Estimated by a model fitted to DFT

| Formula | Theory | Remark | Reversible work per unit area to separate the interface into two free surfaces [J/m2] |
|---|---|---|---|
| Ce(001) coating on B-terminated aluminium diboride-type ScB₂(0001) | ML-r2SCAN+rVV10 | this method has passed no lab check, and failed one on pairs that react | 5.12 |